1. TlTaS3 (Pnma), interstitial H: ML-HSE06 (remark: further charges may be stable) (0/+1) charge transition level above the VBM 1.11 eV
2. K₆O₇Si₂ (P2₁/c, monoclinic), chlorine at the oxygen position: ML-r2SCAN with HSE06 band edges (remark: further charges may be stable) (0/+1) charge transition level above the VBM 4.14 eV
3. KAsF₆ (potassium hexafluoroarsenate(V)) (R3̄m, rhombohedral), chlorine at the fluorine position: ML-HSE06 (remark: further charges may be stable) (0/+1) charge transition level above the VBM 1.76 eV
4. MgSe (magnesium selenide) (F4̄3m, cubic), vacant selenium site: ML-r2SCAN with HSE06 band edges (remark: further charges may be stable) (0/+1) charge transition level above the VBM 2.06 eV
5. AgNb₃O₈ (P2₁/c, monoclinic), niobium interstitial: ML-HSE06 (remark: further charges may be stable) (0/+1) charge transition level above the VBM 2.44 eV
6. AlGaSb₂ (P4̄m2, tetragonal), silicon at the aluminum position: ML-HSE06 (remark: further charges may be stable) (0/+1) charge transition level above the VBM 1.10 eV
7. La₂O₃ (lanthanum(III) oxide) (Ia3̄, cubic), oxygen interstitial: ML-r2SCAN with HSE06 band edges (remark: further charges may be stable) (0/+1) charge transition level above the VBM 0.56 eV
8. ZnGa2O4 (Fd-3m), interstitial O: ML-HSE06 (remark: further charges may be stable) (0/+1) charge transition level above the VBM 1.23 eV
9. As₂MgSn (Pna2₁, orthorhombic), tin interstitial: ML-HSE06 (remark: further charges may be stable) (0/+1) charge transition level above the VBM 1.03 eV
10. RbAlO₂ (rubidium aluminate) (I4̄2d, tetragonal), rubidium-on-oxygen antisite defect: ML-HSE06 (remark: further charges may be stable) (0/+1) charge transition level above the VBM 4.64 eV
11. MgSb₂ (I4₁22, tetragonal), vanadium at the antimony position: ML-r2SCAN+rVV10 with HSE06 band edges (remark: further charges may be stable) (0/+1) charge transition level above the VBM 0.26 eV
12. corundum-type Mg₄Nb₂O₉, chlorine at the oxygen position: ML-HSE06 (remark: further charges may be stable) (0/+1) charge transition level above the VBM 4.25 eV
13. C₆H₁₂S₂ (P1̄, triclinic), vacant hydrogen site: ML-HSE06 (remark: further charges may be stable) (0/+1) charge transition level above the VBM 0.66 eV
14. KPO₃NH₃ (potassium hydrogen phosphoramidate) (P6₃, hexagonal), nitrogen interstitial: ML-r2SCAN with HSE06 band edges (remark: further charges may be stable) (0/+1) charge transition level above the VBM 2.25 eV
15. Cu₃Sb₄Y₃ (I4̄3d, cubic), titanium at the yttrium position: ML-r2SCAN with HSE06 band edges (remark: further charges may be stable) (0/+1) charge transition level above the VBM 0.23 eV
16. cuprite (dicopper oxide), chromium at the copper position: ML-r2SCAN with HSE06 band edges (remark: further charges may be stable) (0/+1) charge transition level above the VBM 1.03 eV
17. ZnAs₂ (zinc diarsenide) (P4₃2₁2, tetragonal), selenium at the arsenic position: ML-r2SCAN with HSE06 band edges (remark: further charges may be stable) (0/+1) charge transition level above the VBM 1.26 eV
18. NaNbRb₂S₄ (Fddd, orthorhombic), chlorine at the sulfur position: ML-HSE06 (remark: further charges may be stable) (0/+1) charge transition level above the VBM 2.23 eV
19. As₂O₉Zn₄ (P2₁/c, monoclinic), nitrogen at the oxygen position: ML-HSE06 (remark: further charges may be stable) (0/+1) charge transition level above the VBM 0.83 eV
20. AgAlSe₂ (silver aluminum diselenide) (Pna2₁, orthorhombic), silver interstitial: ML-r2SCAN with HSE06 band edges (remark: further charges may be stable) (0/+1) charge transition level above the VBM 2.31 eV
21. SiO2 (Pnma), O on Si's site: ML-DD-RSH-CAM (remark: further charges may be stable) (0/+1) charge transition level above the VBM 2.99 eV
22. K2AgSbS4 (Pnn2), Sr on Ag's site: ML-r2SCAN+rVV10 with HSE06 band edges (remark: further charges may be stable) (0/+1) charge transition level above the VBM 1.59 eV
23. TeO₃ (tellurium(VI) oxide) (R3̄c, rhombohedral), molybdenum at the tellurium position: ML-HSE06 (remark: further charges may be stable) (0/+1) charge transition level above the VBM 0.67 eV
24. CrO₃ (chromic anhydride) (Ama2, orthorhombic), arsenic at the chromium position: ML-r2SCAN+rVV10 with HSE06 band edges (remark: further charges may be stable) (0/+1) charge transition level above the VBM 1.60 eV